AlCa3P3 (space group Pnma), substitutional Er impurity at the Ca site (Er_Ca)
functional: ML-HSE06 hybrid DFT
remark: further charges may be stable; 4f levels left out
(+/0) donor level above the valence band: 1.5 eV

NbSe2(0001) (P63/mmc)/RuO2(100) (P42/mnm) junction
functional: ML-r2SCAN+rVV10
remark: this method failed a lab check
ideal work of separation: 0.4 J/m²

Rb2TlInSe4 (space group I-42m), Fe on In's site
functional: ML-r2SCAN with HSE06 band edges
remark: further charges may be stable
(+/0) donor level above the valence band: 0.3 eV

VRb5F8 (space group Cmmm)
functional: ML-r2SCAN+U+rVV10
hole eff. mass: 48 m_e

PdNi3Zr4 (space group Pmm2)
functional: ML-r2SCAN meta-GGA
modulus of elasticity in shear: 35 GPa

Ho4CaN4 (space group P2/m)
functional: ML-DFT (PBEsol)
modulus of elasticity in shear: 78 GPa

BiTi4Si7 (space group I-4m2)
functional: ML-r2SCAN meta-GGA
formation enthalpy: -0.5 eV per atom

TbVO4(100) (I41/amd)/ZrO2(110) (Fm-3m) junction
functional: ML-r2SCAN+rVV10
remark: this method failed a lab check
ideal work of separation: 1.4 J/m²

monolayer BiOBr on CoSi2(111)
functional: ML-r2SCAN+rVV10
work of adhesion W_adh for rigid separation: 0.3 J/m²

Ga2BaO4 (space group Imma)
functional: ML-GW (G0W0 from r2SCAN)
predicted VBM–CBM gap: 4.8 eV

KSmS2(10-11) (R-3m)/Ge(100) (Fd-3m)
functional: ML-r2SCAN+rVV10 with HSE06 band edges
remark: 4f levels left out
VBM of KSmS2 relative to Ge: -2.3 eV

ML Sb2Te3 on an Y(10-10) electrode
functional: ML-r2SCAN+rVV10 with HSE06 band edges
remark: this method failed a lab check
barrier height ΦBn: 0.0 eV